Calculated results with some random noise added

* cubic ZnSe, V_Se vacancy beside the Se vacancy: approximate HSE06 binding energy (Fermi level at mid-gap) -0.22 eV
* Hf0.5Zr0.5O2 in hafnia's polar orthorhombic form, with Hf and Zr in alternate (001) planes, Si_Hf substitution paired with an extra, interstitial O atom: approximate HSE06 binding energy (positive if they attract) (Si_Hf(0) + O_i(0) → Si_Hf–O_i(0)) 0.59 eV
* quartz (SiO2) in P3221, C on O's site next to N on O's site: approximate HSE06 binding energy associated with C_O(+1) + N_O(0) → C_O–N_O(+1) 4.48 eV
* 4H-SiC, B_Si-O_i pair: approximate HSE06 (remark: B_Si–O_i can rearrange into a lower defect) binding energy for all-neutral constituents 1.32 eV
* monoclinic HfO2 in P21/c, one C atom in place of a host O atom in the first coordination shell of a single F atom replacing O: approximate HSE06 (remark: C_O–F_O(+5) may not be converged) binding energy of the pair in charge state +5 -1 eV
* zircon-type HfSiO4, P at a site normally held by Si next to one Si atom in place of a host Hf atom: approximate HSE06 fixed-charge binding energy (q = +1) 1.18 eV
* β-Ga2O3, Cl_O-Sn_Ga complex: approximate HSE06 energy gain upon Cl_O(+1) + Sn_Ga(+1) → Cl_O–Sn_Ga(+2) -0.99 eV
* diamond cubic Si, In on Si's site next to interstitial Fe: approximate HSE06 fixed-charge binding energy (q = 0) 0.71 eV
* hexagonal La2O3 in P-3m1, first-neighbour pair formed by a single N atom replacing O and Si on the La sublattice: approximate HSE06 binding energy (attraction positive) for N_O(-1) + Si_La(-1) → N_O–Si_La(-2) -0.03 eV
* germanium, V_Ge vacancy beside carbon replacing a germanium atom: approximate HSE06 binding energy (positive if they attract) (C_Ge(0) + v_Ge(0) → C_Ge–v_Ge(0)) 0.19 eV
* B4 ZnO, first-neighbour pair formed by Mg occupying one Zn site and substitutional Sn on the Zn site: approximate HSE06 binding energy of the neutral pair 0.22 eV
* quartz-type GeO2, F-on-O substitution adjacent to Hf at a site normally held by Ge: approximate HSE06 (remark: F_O–Hf_Ge(-1) has rearranged away from the named sites) fixed-charge binding energy (q = -1) 1.01 eV